Estimates for ideal, clean interfaces

crystal, method, remark, W_sep [J m⁻²]
tetragonal VNi3(001)/tetragonal TiAl3(001), estimated r²SCAN+rVV10, -, 4.71
cuprite Cu2O(110)/tetragonal GeO2(100), estimated r²SCAN+rVV10, -, 0.96
B2 NdCd(110)/rhombohedral NaLuS2(10-14), estimated r²SCAN+rVV10, this method failed a lab check: work of separation, 1.07
Fm-3m NbN(100) on Pm-3m TiRe(100), estimated r²SCAN+rVV10, -, 6.7